junction between SrTi₀.₇₅Hf₀.₂₅O₃ and CaZrO₃ (substrate: Sr₀.₅Pb₀.₅HfO₃(001)); an ML model of a dielectric-dependent hybrid with spin–orbit coupling (remark: this method failed a lab check); band offset VBM(SrHf₀.₂₅Ti₀.₇₅O₃) − VBM(CaZrO₃): 0.72 eV
junction between β-Al₀.₂₅In₀.₂₅Ga₁.₅O₃ and β-Al₀.₇₅In₀.₅Ga₀.₇₅O₃ (substrate: β-Sc₂O₃(001)); an ML model of a dielectric-dependent hybrid with spin–orbit coupling (remark: this method failed a lab check); band offset VBM(β-Al₀.₂₅In₀.₂₅Ga₁.₅O₃) − VBM(β-Al₀.₇₅In₀.₅Ga₀.₇₅O₃): -0.06 eV